Estimated by a model fitted to DFT

The Cu–Be complex (Cu_{Hf}–Be_{Hf}) in ferroelectric orthorhombic HfO2 was studied in ML-HSE (remark: shallow levels aren't counted), where its transition level above valence band (-4/-5) equals 3.33 eV.
Within ML-estimated HSE, Al on Ga's site next to Ti on Ga's site in zinc-blende GaAs in F-43m is found to have a binding energy (positive if they attract) (Al_Ga(0) + Ti_Ga(+1) → Al_Ga–Ti_Ga(+1)) of -0.02 eV.
An aluminum divacancy (Vac_{Al}–Vac_{Al}) in 2H-AlN was studied in ML-predicted HSE (remark: shallow levels aren't counted), where its transition level above valence band (-4/-5) equals 3.67 eV.
Within ML-estimated HSE, the N–Al complex (N_{C}–Al_{Si}) in 4H-SiC is found to have a binding energy (positive if they attract) (between neutral defects) of 3.94 eV.
Within ML-estimated HSE, the Se–Sb complex (Se_{Ge}–Sb_{Ge}) in diamond-cubic Ge is found to have a binding energy (positive if they attract) (between neutral defects) of 0.34 eV.
Within ML-r²SCAN, F hopping between interstitial positions in θ-Al2O3 (q = +1) is found to have a migration barrier of 1.36 eV.
The K–H complex (K_{i}–H_{i}) in quartz (SiO2) in P3_221 was studied in ML-HSE (remark: shallow levels aren't counted), where its transition level above valence band (0/-2) equals 7.69 eV.
Within ML-HSE, the N–W complex (N_{i}–W_{Zr}) in monoclinic ZrO2 (remark: shallow levels aren't counted) is found to have a transition level above valence band (-2/-3) of 4.96 eV.